crystal & symmetry & system & method & remark & result \\
\hline
BPO4 & I-4 & Si on B's site & ML-hybrid DFT (HSE06) & further charges may be stable & acceptor ionization energy (0/1−) 7.19 eV \\
orthorhombic CaNb$_2$O$_4$(011)/cubic InP(110) interface & - & - & ML-r2SCAN+rVV10 with HSE06 band edges & - & valence band step from InP to CaNb$_2$O$_4$ 0.92 eV \\
Zn0.4375Cd0.375Mg0.1875S0.1875Te0.8125/Zn0.4375Cd0.5625Te on GaSb(001) & - & - & ML-HSE06 with spin–orbit coupling & this method failed a lab check & valence band step from Zn$_{0.4375}$Cd$_{0.5625}$Te to Zn$_{0.4375}$Cd$_{0.375}$Mg$_{0.1875}$S$_{0.1875}$Te$_{0.8125}$ -0.31 eV \\
Na$_4$CsSbTeS$_4$ & P6$_3$, No. 173 & - & ML-DFT (r2SCAN) & - & estimated energy gap 1.77 eV \\
MgTb2Ni6Al7Si2 & Amm2 & - & ML-DFT (r2SCAN) & - & rigidity modulus 76 GPa \\
VWMn2 & P4/mmm & (101) surface & ML-RPBE & - & ΔE_CO* (RPBE) -2.03 eV \\
Mg6Ta3GeBi3O20 & Pnma & Bi and Mg on each other's sites, charge: 0 & ML-DFT (r2SCAN) & - & E$_f$ (close antisite pair) 1.66 eV \\
TbDy3Cr4Ge4 (terbium dysprosium chromium germanide) & P-6 & - & ML-DFT (r2SCAN) & - & Drude plasma frequency 1.64 eV \\
Ti$_2$N–diamond(110) interface & - & - & ML-r2SCAN with HSE06 band edges & this method failed a lab check & barrier height Φ$_{Bn}$ 4.34 eV \\
HfNi on amorphous Al2O3 with 4.5 O/nm² between them & - & - & ML-DFT (r2SCAN) & a learned potential made the glass & unrelaxed interfacial separation energy per unit area 3.33 J/m² \\
a-NiCoWSi (atomic ratio Ni:Co:W:Si = 80:3:2:15) & - & - & ML-DFT (r2SCAN) & a learned potential made the glass & formation energy per atom -0.12 eV atom⁻¹ \\
RhPb$_2$–c-BN(001) interface & - & - & ML-r2SCAN with HSE06 band edges & this method failed a lab check & barrier height Φ$_{Bn}$ 3.12 eV \\